Estimated by a model fitted to DFT

1. HfB12(100) (Fm-3m) grown on TaB2(0001) (P6/mmm): surrogate r2SCAN+rVV10 work of separation 4.99 J/m2
2. Co2MnSi(110) (Fm-3m) grown on AlTaO4(010) (Pbcn): surrogate r2SCAN+rVV10 (remark: this method failed a lab check: work of separation) work of separation 1.02 J/m2
3. Mo5Si3(110) (I4/mcm) grown on Nb(100) (Im-3m): surrogate r2SCAN+rVV10 work of separation 5.05 J/m2
4. TiH2(101) (I4/mmm) grown on TaAs(103) (I4_1md): surrogate r2SCAN+rVV10 work of separation 1.74 J/m2